Machine-learning estimates, not calculations

Q: What does estimated r2SCAN+rVV10 give for cubic Pt(111) on top of cubic ScAl3(100)?
A: The W_sep is 5.13 J/m².

Q: What does estimated r2SCAN+rVV10 give for cubic Fe3Al(100) on top of hexagonal MoN(10-10)?
A: The W_sep is 4.3 J/m².